Properties predicted by machine learning

ML-r²SCAN+U+rVV10 predicts that WCdTeO6 (P-42_1m) has a shear modulus of 31.2 GPa.

ML-DFT-r2SCAN gives Ni on AlN (0001) an interface energy of 2.54 J/m².

ML-r²SCAN+rVV10 on a learned potential's paths gives diffusion of interstitial Ba in BaTe (P-4) (ion charge: 2, path: the easiest) a migration barrier of 0.44 eV.

ML-GW (G0W0 from r²SCAN) gives NiLa3GeS7 (P1) a predicted band gap of 1.52 eV.